Estimated by a model fitted to DFT

With ML-estimated r2SCAN+rVV10, we obtain for AgMg(110) on TiAl-ended Ti3AlC(111) (antiperovskite structure) (remark: this method has passed no lab check, and failed one on pairs that react) an interfacial work of separation of 2.67 J m⁻².

With ML-estimated r2SCAN+rVV10, we obtain for a Cu3Au (111) coating on B-terminated HfB2 (0001) (remark: this method has passed no lab check, and failed one on pairs that react) an interfacial work of separation of 3.61 J m⁻².

Calculations on Imma MgB7 (010)/Pnma LaInO3 (100) with ML-estimated r2SCAN+rVV10 yield an interfacial work of separation of 2.86 J m⁻².

With ML-estimated r2SCAN+rVV10, we obtain for Fddd RuGa2 (001)/F-43m GaAs (111)B an interfacial work of separation of 1.67 J m⁻².

With ML-estimated r2SCAN+rVV10, we obtain for P63/mcm Y5Si3 (0001)/I4/mmm La2BiO2 (101) an interfacial work of separation of 2.13 J m⁻².

Calculations on Pm-3m SrTl (110)/R-3m PdCoO2 (0001) with ML-estimated r2SCAN+rVV10 yield an interfacial work of separation of 3.65 J m⁻².

With ML-estimated r2SCAN+rVV10, we obtain for Im-3m Na (110)/P-4m2 AlInAs2 (100) [zincblende (110)] (remark: this method failed a lab check: work of separation) an interfacial work of separation of 1.04 J m⁻².

Calculations on Fd-3m LuIr2 (111)/P63/mmc Ti (0001) with ML-estimated r2SCAN+rVV10 yield an interfacial work of separation of 6.16 J m⁻².

With ML-estimated r2SCAN+rVV10, we obtain for a Nb (110) coating on B-terminated ReB2 (0001) (remark: this method has passed no lab check, and failed one on pairs that react) an interfacial work of separation of 4.83 J m⁻².

With ML-estimated r2SCAN+rVV10, we obtain for a Ca (001) coating on Zr-terminated SrZrO3 (101) (remark: this method failed a lab check: a work of adhesion's change between two substrates) an interfacial work of separation of 1.11 J m⁻².

Calculations on Fm-3m NbN (100)/I-42m Cu2CdSiTe4 (001) with ML-estimated r2SCAN+rVV10 (remark: this method failed a lab check: work of separation) yield an interfacial work of separation of 1.01 J m⁻².

With ML-estimated r2SCAN+rVV10, we obtain for Fm-3m ZrN (100)/Fm-3m ScN (100) (remark: this method failed a lab check: work of separation) an interfacial work of separation of 3.57 J m⁻².

Calculations on Pm-3m LuMg(111) on Fm-3m Ag(111) with ML-estimated r2SCAN+rVV10 yield an interfacial work of separation of 2.3 J m⁻².

Calculations on F-43m InAs (111)A/R-3m B (10-11) with ML-estimated r2SCAN+rVV10 yield an interfacial work of separation of 1.95 J m⁻².

With ML-estimated r2SCAN+rVV10, we obtain for Pm-3n Mo3Ga (100)/Pnma Ru4Si3 (001) an interfacial work of separation of 4.64 J m⁻².

With ML-estimated r2SCAN+rVV10, we obtain for Fm-3m K2PtCl6 (110)/Fm-3m Mg2Sn (110) an interfacial work of separation of 0.65 J m⁻².